Machine-learning estimates, not calculations

Within ML-predicted r2SCAN+rVV10, Au(001) on V-ended SrVO3(001) (cubic perovskite structure) (remark: this method has passed no lab check, and failed one on pairs that react) is found to have a work of interfacial separation per unit area of 1.03 J/m².
a Sr(111)/MoB(112) stack was studied in ML-predicted r2SCAN+rVV10 (remark: this method has passed no lab check, and failed one on pairs that react), where its work of interfacial separation per unit area equals 2.15 J/m².
P63/mmc Re(0001) on Cmcm Ta3N5(001) was studied in ML-predicted r2SCAN+rVV10 (remark: this method failed a lab check: work of separation), where its interface separation energy equals 2.9 J/m².
Within ML-predicted r2SCAN+rVV10, Im-3m Na(100) on I4/mmm ZrAl3(001) is found to have an interface separation energy of 1.06 J/m².